Crystal, Space group, Method, Remark, Maximum zone-center phonon frequency (no LO-TO splitting) [cm-1]
Ba2HgTe2, "P4/nmm, No. 129", ML-DFT (r2SCAN), without LO-TO splitting, 126
AlGa6BSb8, "P-43m, No. 215", ML-r²SCAN+rVV10, without LO-TO splitting, 474
La2CuAlSe5, "Cmc21, No. 36", ML-DFT (r2SCAN), without LO-TO splitting, 363
Ca4Sc3Al2GaO13, "P1, No. 1", ML-DFT (r2SCAN), without LO-TO splitting, 785